# Estimates from a network trained on simulations for known or invented materials (not calculations)

When a missing Te atom in tetragonal ordered Cd0.75Zn0.25Te (space group I-42m) (in the growth limit that most favours this defect) is calculated with ML-r2SCAN+rVV10 with HSE06 band edges (remark: further charges may be stable), the defect formation enthalpy with the Fermi energy at midgap is 1.79 eV.
We ran ML-r2SCAN+rVV10 on amorphous Ta-Ge-Se (31 at.% Ge and 26 at.% Se, balance Ta) (remark: a learned potential made the glass) and found that its E is 87 GPa.
We ran ML-r²SCAN on Ag2Hg3Ge4S12 (space group I-4) and found that its enthalpy of formation is -0.33 eV/atom.
We ran ML-r2SCAN with HSE06's shift on melt-quenched amorphous Ti$_{0.79}$Si$_{0.21}$O$_{1.556}$N$_{0.296}$ (remark: a learned potential made the glass; this method failed a lab check) and found that its predicted Tauc optical gap is 3.57 eV.
We ran ML-r²SCAN on monoclinic RbCaBaAlS4 (space group Pc) (remark: without LO-TO splitting) and found that its highest optical phonon frequency at Γ is 456 cm-1.
When the (11-20) surface of CoCO3 (space group R3c) is calculated with ML-r²SCAN, the ionization energy is 5.89 eV.
When trigonal KTaS4 (space group P3_1) (temperature: 300) is calculated with ML-r2SCAN+D4, the κL (avg., isotopically pure, 300 K, r2SCAN-BTE) is 0.80 W/(m·K).
We ran ML-r²SCAN on nitrogen in iridium at 600 K and found that its free energy of grain boundary segregation is -1.17 eV.